Crystal & Symmetry & Theory & Remark & Estimated Eg [eV] \\
\hline
KPuH2Br8 & P-1 & ML-hybrid DFT (HSE06) & - & 1.6 \\
CsNbW2O5F8 & #160 & ML-hybrid DFT (HSE06) & - & 5.3 \\
FrNa3AmTlF11 & #2 & ML-hybrid DFT (HSE06) & - & 3.1 \\
Tl2MnZr2S6 & #1 & ML-hybrid DFT (HSE06) & - & 1.8 \\
Al6GaN7 & #24 & ML-hybrid DFT (HSE06) & - & 4.8 \\
Cs6SiB4CS8 & #2 & ML-hybrid DFT (HSE06) & - & 3.6 \\
AgPrTe2 & #72 & ML-G0W0 with spin-orbit coupling & 4f levels left out & 1.2 \\
Cd5OS4 & #115 & ML-hybrid DFT (HSE06) & - & 1.6 \\
TcNbO3 & #74 & ML-hybrid DFT (HSE06) & - & 0.1 \\
HfPSe & #71 & ML-hybrid DFT (HSE06) & - & 0.0 \\
P13H13FeLa2O2S & #2 & ML-hybrid DFT (HSE06) & - & 3.1 \\
ReAsTe & Pmn21 & ML-HSE06 with spin-orbit coupling & - & 0.6 \\
Sr6LiSBr9Cl2 & #2 & ML-hybrid DFT (HSE06) & - & 5.2 \\
CsLi2AcBi2 & P21 & ML-hybrid DFT (HSE06) & - & 1.1 \\
K3H2Br3 & #12 & ML-hybrid DFT (HSE06) & - & 6.0 \\
Si9O17Te & #63 & ML-hybrid DFT (HSE06) & - & 5.1 \\
Ag3Te2Cl & #2 & ML-hybrid DFT (HSE06) & - & 0.4 \\
TaNb2Tl3W3O18 & #122 & ML-hybrid DFT (HSE06) & - & 3.6 \\
ordered Cs0.75Rb2.25SmS2O & #156 & ML-hybrid DFT (HSE06) & 4f levels left out & 3.0 \\
Rb3ZrF7 & #160 & ML-hybrid DFT (HSE06) & - & 8.2 \\
Y3SnN2 & #194 & ML-hybrid DFT (HSE06) & - & 0.0 \\
CaSr8As6 & #148 & ML-hybrid DFT (HSE06) & - & 1.4 \\
KNpTe2 & #166 & ML-hybrid DFT (HSE06) & - & 1.4 \\
Na4Ag2O & #129 & ML-hybrid DFT (HSE06) & - & 0.0 \\
ZnHfTa2O8 & C2/c & ML-hybrid DFT (HSE06) & - & 5.5 \\
AuGaN & #129 & ML-hybrid DFT (HSE06) & - & 0.0 \\
PuP2IO8 & #12 & ML-hybrid DFT (HSE06) & - & 1.4 \\
CsRb2HTe & #14 & ML-hybrid DFT (HSE06) & - & 3.4 \\
ordered Al4.5Ga1.5As6P & #166 & ML-DD-RSH-CAM with spin-orbit coupling & - & 1.4 \\
HgRu(SON)4 & I-4 & ML-hybrid DFT (HSE06) & - & 2.6 \\
InGa2P3 & #156 & ML-GW (G0W0@r2SCAN) & - & 1.9 \\
Cd4TeS3 & I-42m & ML-hybrid DFT (HSE06) & - & 1.7 \\